Estimated by a model fitted to DFT

surrogate HSE06 predicts that Cr atom at an interstitial site, q = +3 in 3C-SiC has a rate-limiting migration barrier of 3.21 eV.